C₁₀H₂₀O₆ in P2₁ by ML-r²SCAN+rVV10 => mh* 8 mₑ
CsEuBr₃ in C2/c by ML-r²SCAN+U+rVV10 => mh* 23 mₑ
Cu(OH)Cl in C2/c by ML-r²SCAN+U => mh* 2.8 mₑ
SiO(TeO₄) in C2/c by ML-r²SCAN => mh* 4 mₑ
Zn₅I₂O₁₂ in R3̄ by ML-r²SCAN => mh* 4 mₑ
Li₃In₂₀AgSe₃₂ in P4̄2m by ML-r²SCAN+rVV10 => mh* 2.0 mₑ
Rb₄CaBr₆ in R3̄c by ML-r²SCAN+rVV10 => mh* 9 mₑ
K₂SeCl₈ in C2/m by ML-r²SCAN+rVV10 => mh* 2.9 mₑ
Y₁₇Zr₆WO₃₆ in P1 by ML-r²SCAN => mh* 12 mₑ
Ge2Sb3Te3O9F11 in Cmcm by ML-r²SCAN+rVV10, averaged at 300 K => average effective mass of holes 5 mₑ
RbInTeP₄Se₄ in P1 by ML-r²SCAN+rVV10 => mh* 2.0 mₑ
LiSnCl3 in R3c by ML-r²SCAN+rVV10 => mh* 2.9 mₑ